Surrogate-model predictions for possibly hypothetical materials (not first-principles results).

tetragonal YIr$_{2}$Ga$_{2}$ (I4/mmm) by ML-r2SCAN => ΔE$_{f}$ -0.80 eV atom⁻¹
amorphous Si63Ca37 oxynitride with 50% N by ML-r²SCAN with HSE06's shift (remark: a learned potential made the glass; this method failed a lab check) => estimated Tauc gap energy E$_{T}$ 4.93 eV
PdZn deposited on diamond (110) by ML-r²SCAN with HSE06 band edges (remark: this method failed a lab check) => n-type Schottky barrier 4.08 eV
ZrRe4N8 (P63/mmc), (10-13) surface by an ML model of the study of adsorption in HSE06 (starting from r²SCAN's structures) => E$_{ads}$ of CO (HSE06) -1.94 eV
tetragonal BaPd$_{2}$P$_{4}$ (101) (I4/mmm) by ML-r2SCAN => work function φ 2.78 eV
W (Im-3m), dilute Ni solute by ML-r2SCAN => dissolution energy from the elemental solute 1.28 eV
amorphous Zr$_{0.91}$Ba$_{0.09}$O$_{1.91}$ by ML-r2SCAN (remark: a learned potential made the glass) => dielectric constant κ (static) 22.5
TlV5Se8 (C2/m), (010) surface by ML-RPBE => RPBE adsorption energy of H 0.33 eV
trigonal ScHf$_{3}$C$_{2}$S$_{2}$ (P3m1) by ML-r²SCAN+rVV10 => ΔE$_{f}$ -1.56 eV atom⁻¹
hexagonal LiThCu$_{4}$ (11$\bar{2}$0) (P6$_{3}$mc) by ML-r2SCAN => work function φ 3.78 eV
orthorhombic NaI$_{2}$Cl (001) (Pnma) by ML-r²SCAN+rVV10 => valence band maximum below the vacuum level 6.41 eV
orthorhombic RbCaPt (101) (Pnma) by ML-r²SCAN+rVV10 => surface energy σ 0.37 J/m^2
amorphous Ti0.7Ca0.3O1.7 on 4H-SiC by ML-r²SCAN with hybrid band edges (remark: a learned potential made the glass; this method failed a lab check) => band offset CBM(Ti$_{0.7}$Ca$_{0.3}$O$_{1.7}$) − CBM(4H-SiC) -0.35 eV
amorphous silicon calcium boron oxynitride (Si$_{0.84}$Ca$_{0.11}$B$_{0.05}$O$_{1.403}$N$_{0.308}$) by ML-r²SCAN+rVV10 (remark: a learned potential made the glass) => E$_{form}$ -2.59 eV atom⁻¹
tetragonal LaCoCuP$_{2}$ (I$\bar{4}$m2) by ML-r2SCAN => compression modulus 106 GPa
aluminum (111) [Fm$\bar{3}$m]/tin sesquisulfide (101) [Pnma] by ML-r²SCAN+rVV10 (remark: this method failed a lab check) => work of separation per unit area 0.54 J/m^2
Pnma Sr2Sn(100) on P-4m2 Ga2AsP(100) [zincblende (110)] by ML-r²SCAN+rVV10 (remark: this method failed a lab check) => work of separation per unit area 1.12 J/m^2
β-Al$_{0.25}$In$_{0.25}$Ga$_{1.5}$O$_{3}$/β-In$_{0.5}$Ga$_{1.5}$O$_{3}$ interface (substrate: β-Al$_{0.75}$In$_{0.5}$Ga$_{0.75}$O$_{3}$(010)) by an ML model of a dielectric-dependent hybrid with spin–orbit coupling (remark: this method failed a lab check) => band offset VBM(β-Al$_{0.25}$In$_{0.25}$Ga$_{1.5}$O$_{3}$) − VBM(β-In$_{0.5}$Ga$_{1.5}$O$_{3}$) 0.00 eV
Pt$_{3}$Zn deposited on 4H-SiC (000$\bar{1}$) by ML-r2SCAN => interfacial energy γ -0.02 J/m^2
SrB2C2 (I4/mcm), Dy on Sr's site by ML-r²SCAN with HSE06 band edges (remark: further charges may be stable; 4f levels left out) => (1+/0) CTL above the VBM 0.88 eV
YAg deposited on InAlAs$_{2}$ (001) by ML-r2SCAN => interfacial energy γ -1.21 J/m^2
rhombohedral CsHf$_{2}$(AsO$_{4}$)$_{3}$ (R$\bar{3}$c) by ML-r2SCAN => effective mass (holes) 4.0 m_0
TaRh$_{3}$ deposited on silicon (100) by ML-r²SCAN with HSE06 band edges (remark: this method failed a lab check) => n-type Schottky barrier 0.60 eV
MnPd12Zn3 (P4/mmm), Zn and Pd on each other's sites, charge: 0 by ML-r2SCAN => ΔE for site exchange of a nearby atom pair 0.09 eV
cubic Au (Fm$\bar{3}$m), iridium dissolved at low concentration by ML-r2SCAN => dissolution energy from the elemental solute 1.30 eV
cubic Ti$_{3}$Cd$_{2}$N (P4$_{1}$32) by ML-r2SCAN => compression modulus 135 GPa
AgInGeS3 (Cmcm), (131) surface by ML-r2SCAN => surface energy σ 0.30 J/m^2
Pt(111) on ZnTiO3(10−14) (ilmenite structure) by ML-r²SCAN+rVV10 with HSE06 band edges => n-type Schottky barrier 2.04 eV
tetragonal SrScInBr$_{6}$ (P$\bar{4}$) by ML-r²SCAN+rVV10 => ΔE$_{f}$ -1.78 eV atom⁻¹
rhombohedral NiPdF$_{6}$ (0001) (R$\bar{3}$), from the bulk band edges by ML-r²SCAN+U => valence band maximum below the vacuum level 10.45 eV
ZrMo2 on diamond(111) by ML-r²SCAN with HSE06 band edges (remark: this method failed a lab check) => n-type Schottky barrier 4.13 eV
hexagonal HoPdZn (11$\bar{2}$1) (P$\bar{6}$2m) by ML-RPBE => ΔE$_{ads}$(OH) at the RPBE level -1.67 eV